Estimates, from a fitted model

For each compound: ML-estimated high-frequency dielectric constant; ML-estimated total thermal conductivity [W/(cm K)]; ML-estimated band gap [eV]; ML-estimated bulk modulus [gigapascals]; ML-estimated highest phonon frequency [wavenumbers]
Cd2Zn2Fe12O22 = 5.1, 0.063, 1.89, 187, 694
HfS1.2Te0.8 = 9.2, 0.0343, 0.90, 36.4, 312
Sc2CO5 = 3.57, 0.065, 5.76, 131, 1554
In3Cl5 = 4.15, 0.0071, 3.16, 16.8, 273
MnBi0.1Sb1.9Te4 = 30.2, 0.0114, 0.17, 29.6, 168
Sb(LaO2)3 = 4.33, 0.0173, 3.37, 91, 617
Al0.12Ga0.38In0.475Nb0.025P = 9.2, 0.072, 1.93, 77, 424
BeGa2S4 = 5.3, 0.058, 3.83, 62, 514
Al0.94In0.06N = 4.28, 0.268, 5.33, 200, 783
BaLiGaBr6 = 3.23, 0.0064, 4.67, 19.9, 299
Ta2FeS5 = 17.6, 0.0314, 0.60, 67, 412
La2MnCuO6 [P2_1/c] = 6.7, 0.0277, 0.97, 147, 648
LaMnB5S10 = 5.5, 0.0209, 2.70, 42.6, 876
Rb2SiSe3 = 3.73, 0.0075, 2.71, 15.9, 494
Ge2Bi2Te4S = 29.4, 0.0053, 0.44, 40.3, 220
Mg0.37Fe0.63O = 4.21, 0.066, 2.42, 156, 488